SrCO (C2/m, #12), (001)-oriented surface, from the bulk band edges by ML-DFT-HSE06 → ionization potential (IP) 5.3 eV
Nb₄Bi₂Te (I4/mmm, #139), (101)-oriented surface, from the bulk band edges by ML-DFT-HSE06 → ionization potential (IP) 4.5 eV
GaIn₇O₁₂ (R-3, #148), (0001)-oriented surface, from the bulk band edges by ML-DFT-r2SCAN → ionization potential (IP) 6.8 eV
Rb₂SeCl₆ (Fm-3m, #225), (331)-oriented surface, from the bulk band edges by ML-DFT-HSE06 → ionization potential (IP) 7.2 eV
Y2WO6 (P212121), (010) surface, from the bulk band edges by ML-DFT-r2SCAN → ionization potential (IP) 7.5 eV
PdZr₂S₄ (Cm, #8), (010)-oriented surface, from the bulk band edges by ML-DFT-HSE06 → ionization potential (IP) 5.6 eV
Sn₂GeS₄ (P2₁/c, #14), (110)-oriented surface, from the bulk band edges by ML-DFT-HSE06 → ionization potential (IP) 5.7 eV
YTl₆Te₂OsO₁₉ (Cmmm, #65), (021)-oriented surface, from the bulk band edges by ML-DFT-HSE06 → ionization potential (IP) 7.1 eV
Na₃AsS₃ (P2₁3, #198), (210)-oriented surface, from the bulk band edges by ML-r2SCAN+rVV10 → ionization potential (IP) 5.0 eV
AcInO3 (Pnma), (001) surface, from the bulk band edges by ML-DFT-HSE06 → ionization potential (IP) 6.2 eV
GeCd₄Se₅ (R3m, #160), (11-20)-oriented surface, from the bulk band edges by ML-DFT-HSE06 → ionization potential (IP) 5.7 eV
Bi2WO6 (P212121), (001) surface, from the bulk band edges by ML-DFT-r2SCAN → ionization potential (IP) 6.8 eV
Rb₃Y₂(NH₂)₉ (R-3c, #167), (11-20)-oriented surface, from the bulk band edges by ML-DFT-HSE06 → ionization potential (IP) 4.4 eV
Pb₃ZrO₅ (P-1, #2), (100)-oriented surface, from the bulk band edges by ML-DFT-r2SCAN → ionization potential (IP) 4.9 eV
PtSe₂ (C2/c, #15), (001)-oriented surface, from the bulk band edges by ML-DFT-HSE06 → ionization potential (IP) 5.6 eV
IrCr₂(As₂O₇)₂ (P-1, #2), (100)-oriented surface, from the bulk band edges by ML-DFT-HSE06 → ionization potential (IP) 7.2 eV
Ce₂Te₇O₁₇Br₂ (P2/c, #13), (010)-oriented surface, from the bulk band edges by ML-r2SCAN+U → ionization potential (IP) 6.9 eV
As₄(P₂S₆)₃ (P-1, #2), (001)-oriented surface, from the bulk band edges by ML-DFT-HSE06 → ionization potential (IP) 6.5 eV
Sr₂ZrGeS₅ (Cmc2₁, #36), (100)-oriented surface, from the bulk band edges by ML-DFT-r2SCAN → ionization potential (IP) 4.5 eV
BaPdSc₂O₆ (P2₁/c, #14), (100)-oriented surface, from the bulk band edges by ML-DFT-HSE06 → ionization potential (IP) 4.9 eV
Cd₄OSe₂S (I-42m, #121), (102)-oriented surface, from the bulk band edges by ML-r2SCAN+rVV10 → ionization potential (IP) 6.1 eV
Y₂O₃ (P-3m1, #164), (01-11)-oriented surface, from the bulk band edges by ML-DFT-HSE06 → ionization potential (IP) 6.5 eV
La4In4O11 (P1), (1-10) surface, from the bulk band edges by ML-DFT-HSE06 → ionization potential (IP) 4.4 eV
BaNiO₃ (R-3, #148), (01-12)-oriented surface, from the bulk band edges by ML-r2SCAN+U → ionization potential (IP) 4.5 eV